Machine-learning estimates, not calculations

Crystal & System & Method & Result \\
\hline
4H-SiC & Na-on-Si substitution and the F_i defect on neighbouring sites & ML-estimated HSE06 & E_B (neutral) 3.49 eV \\
ferroelectric orthorhombic HfO2 & C_Hf-Te_O pair & surrogate HSE06 & complex binding energy for total charge -4 2.53 eV \\